Machine-learning estimates, not calculations

| Compound | Method | Remark | Result |
|---|---|---|---|
| cubic MgCu2(111) covered by cubic PrMg(111) | surrogate r2SCAN+rVV10 | - | work of separation (WoS) 2.32 J/m2 |
| AgMg(110) in contact with MnP-structured IrSi(011) | surrogate r2SCAN+rVV10 | this method has passed no lab check, and failed one on pairs that react | interfacial cleavage energy 2.49 J/m2 |
| Fm-3m LiF(100) on Pm-3m CsPbBr3(100) | surrogate r2SCAN+rVV10 | - | work of separation (WoS) 0.3 J/m2 |
| Pa-3 MgTe2(100) on P21/m TiS3(10-1) | surrogate r2SCAN+rVV10 | - | work of separation (WoS) 0.33 J/m2 |
| cubic Au(110) covered by hexagonal YCu5(11-21) | surrogate r2SCAN+rVV10 | - | work of separation (WoS) 3.11 J/m2 |
| cubic BeTe(110) covered by rhombohedral RbTmS2(10-14) | surrogate r2SCAN+rVV10 | - | work of separation (WoS) 0.46 J/m2 |
| cubic CaSe(100) covered by rhombohedral LaCuO3(11-20) | surrogate r2SCAN+rVV10 | this method failed a lab check: work of separation | work of separation (WoS) 1.18 J/m2 |
| orthorhombic ScGe2(010) covered by cubic YRh2(111) | surrogate r2SCAN+rVV10 | - | work of separation (WoS) 3.58 J/m2 |
| trigonal AgScSe2(10-14) covered by cubic BaO(100) | surrogate r2SCAN+rVV10 | - | work of separation (WoS) 0.92 J/m2 |
| Pm-3m ScPt(110) on R-3c Al2O3(0001) | surrogate r2SCAN+rVV10 | this method failed a lab check: work of separation | work of separation (WoS) 1.93 J/m2 |
| I4/m Ta4N5(100) on R-3m KSmS2(0001) | surrogate r2SCAN+rVV10 | this method failed a lab check: work of separation | work of separation (WoS) 1.04 J/m2 |
| orthorhombic Sr2PdO3(001) covered by cubic Co2FeAl(111) | surrogate r2SCAN+rVV10 | this method failed a lab check: work of separation | work of separation (WoS) 1.45 J/m2 |
| Nb(110) on N-ended Ti3AlN(001) (antiperovskite structure) | surrogate r2SCAN+rVV10 | this method has passed no lab check, and failed one on pairs that react | interfacial cleavage energy 3.58 J/m2 |
| orthorhombic BiGaO3(001) covered by orthorhombic BiNbO4(010) | surrogate r2SCAN+rVV10 | - | work of separation (WoS) 0.66 J/m2 |
| hexagonal WSe2(0001) covered by trigonal Pr2O3(0001) | surrogate r2SCAN+rVV10 | - | work of separation (WoS) 0.39 J/m2 |
| orthorhombic Bi2Al4O9(010) covered by cubic HoS(100) | surrogate r2SCAN+rVV10 | this method failed a lab check: work of separation | work of separation (WoS) 0.85 J/m2 |
| Re(0001) in contact with orthorhombic perovskite-structured SrHfO3(001) | surrogate r2SCAN+rVV10 | this method failed a lab check: a work of adhesion's change between two substrates | interfacial cleavage energy 1.62 J/m2 |
| Cmcm TiSi2(001) on Fm-3m LiBr(100) | surrogate r2SCAN+rVV10 | this method failed a lab check: work of separation | work of separation (WoS) 0.29 J/m2 |
| NiAl(110) in contact with caesium chloride-structured RuSi(110) | surrogate r2SCAN+rVV10 | this method has passed no lab check, and failed one on pairs that react | interfacial cleavage energy 3.55 J/m2 |
| cubic Na(110) covered by hexagonal LaCu2(10-10) | surrogate r2SCAN+rVV10 | - | work of separation (WoS) 1.23 J/m2 |
| rhombohedral Bi2Se3(0001) covered by tetragonal In(101) | surrogate r2SCAN+rVV10 | this method failed a lab check: work of separation | work of separation (WoS) 0.45 J/m2 |
| cubic Pd(111) covered by orthorhombic IrSi(011) | surrogate r2SCAN+rVV10 | - | work of separation (WoS) 3.7 J/m2 |
| monoclinic LuNbO4(010) covered by cubic Nb3Ge(100) | surrogate r2SCAN+rVV10 | this method failed a lab check: work of separation | work of separation (WoS) 1.67 J/m2 |
| Cu(111) in contact with Ga-ended 211 MAX-structured Ti2GaC(0001) | surrogate r2SCAN+rVV10 | this method has passed no lab check, and failed one on pairs that react | interfacial cleavage energy 3.08 J/m2 |